Estimated by a model fitted to DFT

ML-r2SCAN+rVV10 run on Re(0001) on VSi-ended V3Si(001) (A15 structure) (remark: this method has passed no lab check, and failed one on pairs that react) finished: work of separation = 5.5 J/m²
ML-r2SCAN+rVV10 run on LaGa2(0001) [P6/mmm]/ScRh3(100) [Pm-3m] stack finished: work of separation = 3.9 J/m²
ML-r2SCAN+rVV10 run on CdSnAs2(110) [I-42d]/CdZnTe2(112) [P-4m2] [zincblende (110)] stack finished: work of separation = 1 J/m²
ML-r2SCAN+rVV10 run on P42/mnm GeO2(101) on P42/mnm MgF2(101) finished: work of separation = 1.9 J/m²
ML-r2SCAN+rVV10 run on Ru(10-11) [P63/mmc]/TaGe2(10-10) [P6222] stack finished: work of separation = 4.6 J/m²
ML-r2SCAN+rVV10 run on TiRe(110) [Pm-3m]/TiAl3(112) [I4/mmm] stack finished: work of separation = 4.8 J/m²
ML-r2SCAN+rVV10 run on CuTe(001) [Pmmn]/Ca(111) [Fm-3m] stack finished: work of separation = 1.7 J/m²
ML-r2SCAN+rVV10 run on P42/nmc HfO2(001) on I41/a HfGeO4(001) finished: work of separation = 2.3 J/m²